# Machine-learning estimates for materials that may not exist (not first-principles results)

Q: What does ML-r2SCAN with HSE06 band edges give for ErPt3 on InP(001) (remark: this method failed a lab check; 4f levels left out)?
A: The φBn is 0.3 eV.

Q: What does ML-DD-RSH-CAM give for interstitial Se in Sc2SeS2 (Immm) (remark: further charges may be stable)?
A: The (0/1−) thermodynamic transition level above the valence band edge is 2.3 eV.